Machine-learning estimates, not calculations

compound; symmetry; system; method; remark; result
4H-carborundum; P6₃mc; pair made of C-site Mg and Si-site vanadium; ML-estimated HSE06 hybrid DFT; -; binding energy (positive if they attract) (Mg_C(0) + vanadium_Si(+1) → Mg_C–vanadium_Si(+1)) 1.73 eV
m-hafnium(IV) oxide; -; pair made of Hf-site Li and Hf-site Nb (Li_Hf–Nb_Hf); estimated HSE06 hybrid DFT; -; binding energy (positive if they attract) (Li_Hf(0) + Nb_Hf(+1) → Li_Hf–Nb_Hf(+1)) 0.26 eV
MgO (magnesium monoxide); -; pair made of O-site C and Mg-site Li (C_O–Li_Mg); ML-estimated HSE06 hybrid DFT; -; binding energy (positive if they attract) (C_O(0) + Li_Mg(-1) → C_O–Li_Mg(-1)) 0.18 eV
GaN (gallium mononitride); -; pair made of N-site As and Ga-site Cu (As_N–Cu_Ga); surrogate HSE06 hybrid DFT; shallow levels aren't counted; transition level above valence band (+2/+1) 0.23 eV
beta-gallium sesquioxide; C2/m; pair made of O-site S and a Mn interstitial (S_O–Mnᵢ); ML-predicted HSE06 hybrid DFT; shallow levels aren't counted; transition level above valence band (+6/+5) 0.29 eV
A-type lanthanum sesquioxide; -; pair made of La-site C and La-site Cd (C_La–Cd_La); surrogate HSE06 hybrid DFT; -; binding energy (positive if they attract) (C_La(-3) + Cd_La(-1) → C_La–Cd_La(-4)) 0.26 eV
GaP (gallium monophosphide); -; pair made of Ga-site B and Ga-site Ti (B_Ga–Ti_Ga); ML-estimated HSE06 hybrid DFT; -; binding energy (positive if they attract) (between neutral defects) 0.06 eV
bulk 2H-tungsten(IV) selenide; P6₃/mmc; migration of the S interstitial, q=0; ML-r2SCAN meta-GGA; -; migration barrier 1.06 eV
ZnO; P63mc; P migration by the interstitial mechanism, wurtzite, charge -1; estimated HSE06 hybrid DFT; -; migration barrier 1.19 eV
CuAu-type In₀.₅Ga₀.₅As; -; pair made of In-site Li and In-site Mg (Li_In–Mg_In), an ordered alloy; surrogate HSE06 hybrid DFT; -; binding energy (positive if they attract) (Li_In(0) + Mg_In(-1) → Li_In–Mg_In(-1)) 0.07 eV
AlN (aluminium nitride); -; migration of the Cd interstitial, q=0; estimated HSE06 hybrid DFT; -; migration barrier 0.5 eV
β-trisilicon tetranitride; P6₃/m; pair made of N-site S and a vanadium interstitial; estimated HSE06 hybrid DFT; -; binding energy (positive if they attract) (S_N(0) + vanadium_i(0) → S_N–vanadium_i(0)) 1.53 eV
zinc-blende Si₀.₅Ge₀.₅; -; pair made of Ge-site Au and a F interstitial (Au_Ge–Fᵢ), an ordered alloy; surrogate HSE06 hybrid DFT; -; binding energy (positive if they attract) (Au_Ge(0) + F_i(+1) → Au_Ge–F_i(+1)) 0.56 eV
GaSb (gallium(III) antimonide); -; pair made of Sb-site Si and a Cl interstitial (Si_Sb–Clᵢ); ML-HSE06 hybrid DFT; -; binding energy (positive if they attract) (Fermi level at the valence band's top) 0.64 eV
CdTe (cadmium(II) telluride); -; migration of the Be interstitial, q=+2; ML-estimated HSE06 hybrid DFT; -; migration barrier 0.73 eV
cubic Y2O3; Ia-3; P on Y's site next to Sc on Y's site; surrogate HSE06 hybrid DFT; -; binding energy (positive if they attract) (Fermi level at the conduction band's bottom) 0.12 eV
α-quartz germanium(IV) oxide; P3₁21; migration of the C interstitial, q=+2; estimated r2SCAN meta-GGA; -; migration barrier 1.41 eV
cubic scandium sesquioxide; Ia3̄; pair made of Sc-site Cd and a N interstitial (Cd_Sc–Nᵢ); ML-predicted HSE06 hybrid DFT; -; binding energy (positive if they attract) (Cd_Sc(-1) + N_i(-3) → Cd_Sc–N_i(-4)) -0.53 eV
anatase titanium(IV) oxide; I4₁/amd; migration of the Mo interstitial, q=+2; surrogate r2SCAN meta-GGA; -; migration barrier 1.46 eV
cubic ZnTe; F4̄3m; complex of a K-on-Zn substitution and a C interstitial; ML-estimated HSE06 hybrid DFT; -; binding energy (positive if they attract) (K_Zn(-1) + C_i(0) → K_Zn–C_i(-1)) 0.5 eV
cubic diamond (carbon); -; pair made of a Be interstitial and a Cu interstitial (Beᵢ–Cuᵢ); estimated HSE06 hybrid DFT; shallow levels aren't counted; transition level above valence band (0/-1) 4.9 eV
h-BN; P63/mmc; As on B's site next to B on N's site; ML-estimated HSE06 hybrid DFT; -; binding energy (positive if they attract) (As_B(+2) + B_N(0) → As_B–B_N(+2)) 2.31 eV
zinc-blende GaAs; F-43m; Ca on Ga's site next to P on Ga's site; surrogate HSE06 hybrid DFT; -; binding energy (positive if they attract) (Ca_Ga(-1) + P_Ga(+2) → Ca_Ga–P_Ga(+1)) 0.8 eV
zircon (ZrSiO₄); -; pair made of Si-site Ca and Si-site Cd (Ca_Si–Cd_Si); ML-estimated HSE06 hybrid DFT; -; binding energy (positive if they attract) (Ca_Si(+1) + Cd_Si(+1) → Ca_Si–Cd_Si(+2)) 0.69 eV
AlAs; F-43m; Mo migration by the interstitial mechanism, zinc-blende, charge +2; ML-r2SCAN meta-GGA; -; migration barrier 1.43 eV
rhombohedral perovskite lanthanum aluminium oxide; -; pair made of O-site F and La-site Sr (F_O–Sr_La); estimated HSE06 hybrid DFT; -; binding energy (positive if they attract) (F_O(+1) + Sr_La(-1) → F_O–Sr_La(0)) 0.23 eV
ZnSe (zinc monoselenide); -; pair made of Se-site C and Zn-site Mg (C_Se–Mg_Zn); ML-estimated HSE06 hybrid DFT; -; binding energy (positive if they attract) (C_Se(+2) + Mg_Zn(0) → C_Se–Mg_Zn(+2)) 0.35 eV
α-aluminum(III) oxide; -; pair made of Al-site Mo and a Be interstitial (Mo_Al–Beᵢ); estimated HSE06 hybrid DFT; shallow levels aren't counted; transition level above valence band (+2/+1) 4.53 eV
bixbyite diindium trioxide; -; pair made of In-site Zn and a N interstitial (Zn_In–Nᵢ); ML-estimated HSE06 hybrid DFT; shallow levels aren't counted; transition level above valence band (+1/0) 1.97 eV
monoclinic zirconium(IV) oxide; P2₁/c; pair made of Zr-site La and a N interstitial (La_Zr–Nᵢ); ML-HSE06 hybrid DFT; -; binding energy (positive if they attract) (La_Zr(-1) + N_i(+2) → La_Zr–N_i(+1)) 0.79 eV
Si (elemental silicon); -; pair made of substitutional F and a F interstitial (F_Si–Fᵢ); estimated HSE06 hybrid DFT; shallow levels aren't counted; transition level above valence band (+1/0) 0.72 eV
α-calcium difluoride; -; pair made of Ca-site Lu and F-site S (Lu_Ca–S_F); ML-predicted HSE06 hybrid DFT; -; binding energy (positive if they attract) (Lu_Ca(+1) + S_F(-1) → Lu_Ca–S_F(0)) 1.1 eV